formula	symmetry	theory	estimated bandgap [eV]
orthorhombic LiGaTi₂N₄	No. 31	ML-DFT-HSE06	3.28
monoclinic Sb₁₄H₁₀Br₂Mn₂N₄	No. 15	ML-DFT-HSE06	0.34